Learned estimates of DFT results for possibly hypothetical materials

When an AlN(10-10) (P6₃mc)/SnSe(100) (Pnma) junction, fit 2 is calculated with ML-r2SCAN+rVV10 with HSE06 band edges, the E_v(AlN) - E_v(SnSe) is -2.07 eV. We ran ML-r2SCAN+rVV10 with HSE06 band edges on a SiGe(110) (F-43m)/CuBSe₂(101) (I-42d) junction and found that its E_v(SiGe) - E_v(CuBSe₂) is 0.49 eV. We ran ML-r2SCAN+rVV10 with HSE06 band edges on a ZnSiO₃(100) (C2/c)/ZnGeAs₂(100) (I-42d) junction and found that its E_v(ZnSiO₃) - E_v(ZnGeAs₂) is -3.26 eV. We ran ML-r2SCAN+rVV10 with HSE06 band edges on a CuGaS₂(110) (I-42d)/SrIn₂P₂(10-10) (P6₃/mmc) junction and found that its E_v(CuGaS₂) - E_v(SrIn₂P₂) is -1.69 eV. We ran ML-r2SCAN+rVV10 with HSE06 band edges on a CuAlS₂(110) (I-42d)/YInO₃(10-10) (P6₃cm) junction and found that its E_v(CuAlS₂) - E_v(YInO₃) is 2.09 eV. We ran ML-r2SCAN+rVV10 with HSE06 band edges on I4mm BaSrTi2O6(100) [perovskite (110)] on Fm-3m Mg2Ge(111) and found that its E_v(BaSrTi₂O₆) - E_v(Mg₂Ge) is -3.40 eV. We ran ML-r2SCAN+rVV10 with HSE06 band edges on Fd-3m ZnGa2O4(111) on I41/amd YPO4(100) and found that its E_v(ZnGa₂O₄) - E_v(YPO₄) is 1.16 eV. When P-3m1 HfS2(0001) on C2/m As2Te3(100) is calculated with ML-r2SCAN+rVV10 with HSE06 band edges, the E_v(HfS₂) - E_v(As₂Te₃) is -1.51 eV. When a BN(110) (F-43m)/Cu₂HgGeS₄(001) (I-42m) junction is calculated with ML-r2SCAN+rVV10 with HSE06 band edges, the E_v(BN) - E_v(Cu₂HgGeS₄) is -2.92 eV. We ran ML-r2SCAN+rVV10 with HSE06 band edges on a CsBr(110) (Pm-3m)/BaSnO₃(110) (Pm-3m) junction, fit 3 and found that its E_v(CsBr) - E_v(BaSnO₃) is 0.14 eV. When a Nd₂O₂Se(0001) (P-3m1)/CaZn₂As₂(0001) (P-3m1) junction is calculated with ML-r2SCAN+rVV10 with HSE06 band edges (remark: 4f levels left out), the E_v(Nd₂O₂Se) - E_v(CaZn₂As₂) is -1.51 eV. We ran ML-r2SCAN+rVV10 with HSE06 band edges on a BaCu₄S₃(010) (Cmcm)/GaP(110) (F-43m) junction and found that its E_v(BaCu₄S₃) - E_v(GaP) is 0.68 eV. We ran ML-r2SCAN+rVV10 with HSE06 band edges on P42/m PdS(001) on C2/m Ga4GeO8(001) and found that its E_v(PdS) - E_v(Ga₄GeO₈) is 2.59 eV. When P-3m1 MgBr2(0001) on P-31m PbSb2O6(10-11) is calculated with ML-r2SCAN+rVV10 with HSE06 band edges, the E_v(MgBr₂) - E_v(PbSb₂O₆) is -0.63 eV. We ran ML-r2SCAN+rVV10 with HSE06 band edges on an InSe(0001) (R3m)/MgPSe₃(0001) (R-3) junction and found that its E_v(InSe) - E_v(MgPSe₃) is 0.98 eV. We ran ML-r2SCAN+rVV10 with HSE06 band edges on a BaMgF₄(010) (Cmc2₁)/Bi₂Te₂S(0001) (R-3m) junction and found that its E_v(BaMgF₄) - E_v(Bi₂Te₂S) is -4.70 eV. We ran ML-r2SCAN+rVV10 with HSE06 band edges on P63mc AlN(11-20) on P-4m2 AlInP2(100) [zincblende (110)] and found that its E_v(AlN) - E_v(AlInP₂) is -1.89 eV. When a LiC(101) (Immm)/Rb₃AuO(100) (Pm-3m) junction is calculated with ML-r2SCAN+rVV10 with HSE06 band edges, the E_v(LiC) - E_v(Rb₃AuO) is -2.55 eV. When Fm-3m NaBr(100) on P4/nmm AcOBr(001) is calculated with ML-r2SCAN+rVV10 with HSE06 band edges, the E_v(NaBr) - E_v(AcOBr) is 0.22 eV. We ran ML-r2SCAN+rVV10 with HSE06 band edges on a NdScO₃(001) (Pnma)/PbZrO₃(100) (Pbam) junction, fit 3 (remark: 4f levels left out) and found that its E_v(NdScO₃) - E_v(PbZrO₃) is -1.50 eV. When a CdS(111)A (F-43m)/Ga₂O₃(10-11) (R-3c) junction is calculated with ML-r2SCAN+rVV10 with HSE06 band edges, the E_v(CdS) - E_v(Ga₂O₃) is 2.05 eV. When a LaOBr(001) (P4/nmm)/PbCl₂(001) (Pnma) junction is calculated with ML-r2SCAN+rVV10 with HSE06 band edges, the E_v(LaOBr) - E_v(PbCl₂) is -0.20 eV. When P4/mbm RbAlF4(001) on Fm-3m CaS(100) is calculated with ML-r2SCAN+rVV10 with HSE06 band edges, the E_v(RbAlF₄) - E_v(CaS) is -2.19 eV. When an YSF(0001) (P6₃/mmc)/La₂Hf₂O₇(110) (Fd-3m) junction is calculated with ML-r2SCAN+rVV10 with HSE06 band edges, the E_v(YSF) - E_v(La₂Hf₂O₇) is 0.98 eV.